ML estimates for known or invented materials (not calculations).

| compound | space group | case | theory | remark | E(0/+) - E_VBM [eV] |
|---|---|---|---|---|---|
| Sr4Ta2O9 | P63/m | lanthanum incorporated on the oxygen sublattice | ML-r2SCAN with HSE06 band edges | further charges may be stable | 4.24 |